compound; symmetry; case; theory; result
TlZnTaO4; P2_1, #4; -; ML-r2SCAN; electron effective mass m* 1.0 m_0
cubic InAs(110) with a trigonal SnS2(0001) overlayer; -; -; ML-r2SCAN+rVV10 with HSE06 band edges; barrier height for holes going from SnS2 to InAs -1.8 eV
Tl3CuScS; I213; -; ML-HSE06+D3; formation enthalpy -0.5 eV per atom
(001)-oriented CaLaCuTe2S surface; Cmcm, #63; from the bulk band edges; ML-r2SCAN; ionization potential (IP) 4.9 eV